# Predictions of a model fitted to DFT for possibly hypothetical materials (not simulated directly)

[ML-r2SCAN+rVV10] NiAs(101̄0) deposited on AlSb(111)B (remark: this method failed a lab check): work of separation (WoS) = 1.15 J/m2